Approximate values from a learned model for possibly hypothetical materials.

| formula | symmetry | functional | remark | result |
|---|---|---|---|---|
| K2As2Se3S | P1 | ML-r²SCAN+rVV10 | - | estimated E_g 1.58 eV |
| amorphous As58Ta42 oxide | - | ML-DFT-r2SCAN | a learned potential made the glass | estimated electronic gap counting tail states 3.49 eV |